Within ML-hybrid DFT (HSE06), Ca₄Ti₃O₁₀ [I4/mmm] (remark: without LO-TO splitting) is found to have a highest phonon wavenumber at q = 0 (without LO–TO splitting) of 798 cm^-1.

the interface of SrHfO₃ with CaSnO₃ grown on PrScO₃(001) was studied in an ML model of a dielectric-dependent hybrid+SOC (remark: this method failed a lab check), where its conduction band offset (CaSnO₃ relative to SrHfO₃) equals -2.00 eV.

Within ML-DFT (r2SCAN), a-SiO₂–Ta₂O₅–HfO₂ (43.1 mol% SiO₂, 19.8 mol% Ta₂O₅, 37.1 mol% HfO₂) (remark: a learned potential made the glass) is found to have a static dielectric constant ε_0 of 10.7.

Within ML-DFT (r2SCAN), a-SiO₂/(Sc,Tc)O_x/a-HfO₂ (Sc:Tc = 50:50 in the interlayer) (remark: a learned potential made the glass; this method failed a lab check; the HfO2 is largely crystalline) is found to have a threshold voltage shift of -0.217 V.

Within ML-r2SCAN with HSE06's shift, amorphous Si83Zr17 oxynitride with 65% N (remark: a learned potential made the glass; this method failed a lab check) is found to have a predicted optical band gap E_g from the Tauc plot of 3.64 eV.

Within ML-r2SCAN and r2SCAN+rVV10, TlIn₃S₅ [C2/m] is found to have an electronic contribution to the dielectric constant of 6.86.

Within ML-r2SCAN+rVV10, amorphous Al81Si15P4 oxide (remark: a learned potential made the glass) is found to have a formation energy of -3.13 eV atom⁻¹.

Within ML-r2SCAN with HSE06's shift, a-Nb₂O₅–TiO₂ (38.9 mol% Nb₂O₅, 61.1 mol% TiO₂) (remark: a learned potential made the glass; this method failed a lab check) is found to have a predicted optical band gap E_g from the Tauc plot of 4.08 eV.

Within ML-r2SCAN and HSE06, Li3Mg2Cd2Ag3F14 [C2/c] is found to have an ε_s of 8.2.

La2CoRu3Ge4 [P-4m2] was studied in ML-DFT (r2SCAN), where its predicted band gap equals 0.00 eV.

Within ML-DFT (r2SCAN), Ba₃Ca deposited on a-Al₂O₃ (remark: a learned potential made the glass; this method failed a lab check) is found to have an effective work function of the metal on the dielectric of 3.27 eV.

Within ML-r2SCAN+rVV10 with HSE06 band edges, Pm-3m MgAg(100) on R-3m CaCN2(01-12) (remark: this method failed a lab check) is found to have a Φ_Bn of 1.68 eV.

Na2Li4Y2Tm4Hg9 [P4/mmm] was studied in ML-DFT (r2SCAN), where its average linear thermal expansion coefficient at 300 K equals 21.3 ppm/K.

Within ML-r2SCAN+rVV10, a-TiO₂–SiO₂–Ta₂O₅–La₂O₃ (38.5 mol% TiO₂, 37.3 mol% SiO₂, 18 mol% Ta₂O₅, 6.2 mol% La₂O₃) (remark: a learned potential made the glass) is found to have a formation energy of -3.16 eV atom⁻¹.

Within ML-r2SCAN with HSE06 band edges, a native Sb interstitial in ordered AlAs₀.₅Sb₀.₅ [R3m] (remark: further charges may be stable) is found to have a (0/-) acceptor level above the valence band of 0.71 eV.

A P vacancy in ZnGeP₂ [I4̄2d] was studied in ML-r2SCAN with HSE06 band edges (remark: further charges may be stable), where its (0/-) acceptor level above the valence band equals 0.84 eV.